Neural-network predictions for known or invented materials:

crystal, symmetry, theory, mean electron mass [electron masses]
rhombohedral Sr3Ga2O6 (strontium gallium oxide), "R-3c, No. 167", ML-r2SCAN+rVV10, 0.40
tetragonal ZnV2HfSO7, "P4_2/mnm, No. 136", ML-r2SCAN+rVV10, 3.3
orthorhombic Li2RhInS4 (lithium rhodium indium sulfide), "Pna2_1, No. 33", ML-r²SCAN, 1.32
triclinic LaCoF4, "P-1, No. 2", ML-r2SCAN+U, 13.6
rhombohedral Zr2Tl4Si3O12, "R-3c, No. 167", ML-r²SCAN, 0.76
cubic Fr3RhH6 (francium rhodium hydride), "Fm-3m, No. 225", ML-r²SCAN, 0.60
Nd(ClO3)3, P21/c, ML-r²SCAN, 5.3
tetragonal Ag2ZnF6 (silver zinc fluoride), "P4_2/mnm, No. 136", ML-r2SCAN+U, 4.1
orthorhombic BaLuCuSe3 (barium lutetium copper selenide), "Cmcm, No. 63", ML-r2SCAN+rVV10, 0.52
monoclinic K3Y2ScSe6 (potassium yttrium scandium selenide), "C2/m, No. 12", ML-r2SCAN+rVV10, 0.66
orthorhombic VAl2Mg2LiO8, "Imm2, No. 44", ML-r2SCAN+U, 4.9
hexagonal CsRhTe2 (cesium rhodium telluride), "P6_3/mmc, No. 194", ML-r²SCAN, 0.38
LaMg3Bi3, R-3, ML-r2SCAN+rVV10, 0.64
K3GaO3, I41/a, ML-r²SCAN, 0.43
RbBaInP2, C2/m, ML-r2SCAN+rVV10, 0.244
monoclinic Y15FeO32, "Cm, No. 8", ML-r²SCAN, 21.1